Surrogate-model predictions

Crystal	Theory	Remark	Separation work [J/m^2]
Fe(100) (Im-3m) grown on Y3Ge5(011) (Fdd2)	estimated r2SCAN+rVV10	-	3.4
Ni3Si(111) (Pm-3m) grown on Ca3VN3(010) (Cmcm)	estimated r2SCAN+rVV10	this method failed a lab check: work of separation	1.4
Nb2B3(010) (Cmcm) grown on BaZnF4(010) (Cmc21)	estimated r2SCAN+rVV10	this method failed a lab check: work of separation	0.7
CuGaSe2(110) (I-42d) grown on K2Se(110) (Fm-3m)	estimated r2SCAN+rVV10	-	0.7